Surrogate-model predictions for possibly hypothetical materials.

* BaGa4O7 (#15): ML-DFT (r2SCAN) C44 42.7 GPa